Predictions of a model fitted to DFT for known or invented materials (not calculations):

ML-r²SCAN+rVV10 with HSE06 band edges run on tetragonal CuHg₂AlSe₄ [#82], Si replacing Al, Δμ at the growth limit of lowest defect ΔH_f (remark: further charges may be stable) finished: defect formation energy E^f for a mid-gap Fermi level = 0.0 eV